Estimated by a model fitted to DFT

hexagonal TlInS2(10-10) deposited on cubic LiBr(100) was studied in ML-r2SCAN+rVV10, where its work of separation equals 0.26 J/m².